crystal  theory  result
cubic ScAl3 (111) grown on hexagonal PdTe (10-10)  ML-r2SCAN+rVV10  work function difference (ScAl3 minus PdTe) -0.64 eV
body-centered cubic W (110) grown on ζ-Fe2N-type V2C (010)  ML-r2SCAN+rVV10  work function difference (W minus V2C) 1.37 eV
B32 LiGa (111) grown on orthorhombic NiGe (001)  ML-r2SCAN+rVV10  work function difference (LiGa minus NiGe) -1.51 eV
P63/mmc Tc(0001) on Pm-3m OsAl(110)  ML-r2SCAN+rVV10  work function difference (Tc minus OsAl) -0.20 eV
face-centered cubic Rh (111) grown on cubic HfN (100)  ML-r2SCAN+rVV10  work function difference (Rh minus HfN) 3.02 eV
CdI2-type PdTe2 (0001) grown on body-centered cubic W (100)  ML-r2SCAN+rVV10  work function difference (PdTe2 minus W) 0.45 eV
P6/mmm NbAu2(10-11) on P63/mmc Tb(10-10)  ML-r2SCAN+rVV10  work function difference (NbAu2 minus Tb) 1.35 eV
tetragonal CuAl2 (101) grown on hexagonal La (0001)  ML-r2SCAN+rVV10  work function difference (CuAl2 minus La) 1.28 eV